A fitted model's guesses for possibly hypothetical materials (not first-principles results):

crystalline AuZrC2 gate electrode on HfO2, interfacial oxygen 7 nm⁻² by ML-r²SCAN (remark: a learned potential made the glass; this method failed a lab check) -> WF_eff 4.3 eV
crystalline Nb3MoC4 gate electrode on Al2O3 by ML-r²SCAN (remark: a learned potential made the glass; this method failed a lab check) -> WF_eff 4.1 eV
crystalline HfWC2 gate electrode on HfSiO4, interfacial oxygen 4.5 nm⁻² by ML-r²SCAN (remark: a learned potential made the glass; this method failed a lab check) -> WF_eff 4.2 eV
Ta3W gate electrode on HfSiO4 by ML-r²SCAN (remark: a learned potential made the glass; this method failed a lab check) -> WF_eff 4.2 eV
Nb3V on amorphous ZrO2 by ML-r²SCAN (remark: a learned potential made the glass; this method failed a lab check) -> WF_eff 3.9 eV
RhZr on amorphous Al2O3 with 7 O/nm² between them by ML-r²SCAN (remark: a learned potential made the glass; this method failed a lab check) -> WF_eff 4.2 eV
crystalline Ta3Zn gate electrode on Al2O3 by ML-r²SCAN (remark: a learned potential made the glass; this method failed a lab check) -> WF_eff 3.9 eV
crystalline CdTi on amorphous ZrO2 by ML-r²SCAN (remark: a learned potential made the glass; this method failed a lab check) -> WF_eff 3.6 eV
crystalline Ta3W gate electrode on Al2O3 by ML-r²SCAN (remark: a learned potential made the glass; this method failed a lab check) -> WF_eff 4.1 eV
AlPt gate electrode on Al2O3 by ML-r²SCAN (remark: a learned potential made the glass; this method failed a lab check) -> WF_eff 4.3 eV
largely disordered Y3La on amorphous Al2O3 by ML-r²SCAN (remark: a learned potential made the glass; this method failed a lab check) -> WF_eff 3.3 eV
crystalline Ta3PdC4 on amorphous ZrO2 with 2 O/nm² between them by ML-r²SCAN (remark: a learned potential made the glass; this method failed a lab check) -> WF_eff 4.6 eV
IrTa on amorphous Al2O3 by ML-r²SCAN (remark: a learned potential made the glass; this method failed a lab check) -> WF_eff 4.1 eV
Ca3Mo on amorphous HfSiO4 by ML-r²SCAN (remark: a learned potential made the glass; this method failed a lab check) -> WF_eff 3.7 eV
Lu3Y gate electrode on HfO2 by ML-r²SCAN (remark: a learned potential made the glass; this method failed a lab check) -> WF_eff 3.3 eV
crystalline Cu3V gate electrode on HfO2 by ML-r²SCAN (remark: a learned potential made the glass; this method failed a lab check) -> WF_eff 4.1 eV
crystalline Mo gate electrode on HfSiO4, interfacial oxygen 4.5 nm⁻² by ML-r²SCAN (remark: a learned potential made the glass; this method failed a lab check) -> WF_eff 4.5 eV
W3Sn gate electrode on HfO2 by ML-r²SCAN (remark: a learned potential made the glass; this method failed a lab check) -> WF_eff 4.2 eV
Cd gate electrode on SiO2 by ML-r²SCAN (remark: a learned potential made the glass; this method failed a lab check) -> WF_eff 3.8 eV
crystalline Zr3WC4 gate electrode on Al2O3 by ML-r²SCAN (remark: a learned potential made the glass; this method failed a lab check) -> WF_eff 3.8 eV
crystalline In3Nb on amorphous HfO2 with 2 O/nm² between them by ML-r²SCAN (remark: a learned potential made the glass; this method failed a lab check) -> WF_eff 4.2 eV
largely disordered PbHf gate electrode on Al2O3, interfacial oxygen 2 nm⁻² by ML-r²SCAN (remark: a learned potential made the glass; this method failed a lab check) -> WF_eff 3.7 eV
largely disordered LaW on amorphous ZrO2 by ML-r²SCAN (remark: a learned potential made the glass; this method failed a lab check) -> WF_eff 3.5 eV
Pt3Ca on amorphous HfO2 with 2 O/nm² between them by ML-r²SCAN (remark: a learned potential made the glass; this method failed a lab check) -> WF_eff 4.5 eV